These calculated values have been blurred a little, so none is exact.

Approximate PBE0 | magnesium at the boron position in hexagonal BN | trap level E_t − E_v (0/−) | about 1.45 eV
The entry for a complex of carbon at the nitrogen position and aluminum at the silicon position in Si2N2O (Cmc2_1) records the approximate HSE06 trap level E_t − E_v (0/−) as 1.1 eV.
Applied to a complex of sulfur at the oxygen position and lanthanum at the hafnium position in monoclinic HfO2 (P2_1/c) (remark: a level of La_Hf–S_O may be missing), approximate r2SCAN gives the trap level E_t − E_v (+/−) as 1.3 eV.
If approximate HSE06 is used for F on O's site next to N on O's site in anatase TiO2 (I41/amd) (remark: F_O–N_O(+8) may not be converged; F_O–N_O(+6) has rearranged away from the named sites; F_O–N_O(+6) may not be converged), the resulting trap level E_t − E_v (8+/6+) is 0.59 eV.
Applied to a complex of nitrogen at the oxygen position and magnesium at the aluminum position in rhombohedral perovskite LaAlO3, approximate HSE06 gives the trap level E_t − E_v (−/2−) as 2.21 eV.
Based on approximate HSE06, the trap level E_t − E_v (0/2−) for a complex of interstitial fluorine and gallium at the silicon position in 4H-SiC is estimated at about 1.13 eV.
Note on a complex of tungsten at the hafnium position and carbon at the oxygen position in monoclinic HfO2 (P2_1/c) (remark: some electrons of C_O–W_Hf(-4) may be the host's own; C_O–W_Hf can rearrange into a lower defect): trap level E_t − E_v (3−/4−) with approximate r2SCAN is 4.88 eV.
For a complex of interstitial hydrogen and titanium at the aluminum position in α-Al2O3, the trap level E_t − E_v (0/−) expected from approximate PBE0 is 6.10 eV.
The approximate PBE0 data give the trap level E_t − E_v (+/0) for a complex of boron at the silicon position and arsenic at the silicon position in α-quartz SiO2 (P3_221) as about 0.84 eV.
Entry for a complex of interstitial hydrogen and yttrium at the calcium position in CaF2 (Fm-3m) (remark: the host may rearrange around Y_Ca–H_i(-1); the host may rearrange around Y_Ca–H_i(-2)): approximate HSE06 trap level E_t − E_v (−/2−) = 9.83 eV.
The value we adopt for the approximate r2SCAN trap level E_t − E_v (2+/+) of a complex of a vacancy on the oxygen sublattice and fluorine at the oxygen position in sapphire (Al2O3) is 2.78 eV.
Q: What is the approximate r2SCAN trap level E_t − E_v (+/0) for a complex of iron at the gallium position and cadmium at the gallium position in alpha-GaN? A: -0.4 eV.
Approximate PBE0 predicts the trap level E_t − E_v (+/0) for a complex of gallium at the aluminum position and carbon at the nitrogen position in wurtzite AlN (P6_3mc) to be about 1.38 eV.
